Estimates for ideal, clean interfaces

ML-r2SCAN+rVV10 predicts that Fm-3m DyH2(110) on Fm-3m Cs2TeCl6(110) (remark: this method failed a lab check: work of separation) has a work of interfacial separation of 1.4 J/m².
ML-r2SCAN+rVV10 predicts that the fcc Ni (110)/tetragonal V8N (110) interface has a work of interfacial separation of 4.9 J/m².
ML-r2SCAN+rVV10 predicts that the A15 Nb3Au (100)/orthorhombic Ru4Si3 (001) interface has a work of interfacial separation of 4.6 J/m².
ML-r2SCAN+rVV10 predicts that Nb(110) on ScN(001) (rock salt structure) (remark: this method failed its lab check) has a work of separation (WoS) of 2.1 J/m².
ML-r2SCAN+rVV10 gives the Sr-terminated SrSnO3 (010) (orthorhombic perovskite type)–Hf (0001) interface (remark: this method failed a lab check: a work of adhesion's change between two substrates) a work of separation (WoS) of 1.7 J/m².
ML-r2SCAN+rVV10 gives the cubic LaB6 (111)/tetragonal Ba2PbO4 (001) interface (remark: this method failed a lab check: work of separation) a work of interfacial separation of 1.2 J/m².
ML-r2SCAN+rVV10 gives Fm-3m BaF2(110) on Pm-3m Sr3BiN(110) a work of interfacial separation of 0.7 J/m².
ML-r2SCAN+rVV10 predicts that the tetragonal MnPd (001)/trigonal Ta2C (01-11) interface has a work of interfacial separation of 4.2 J/m².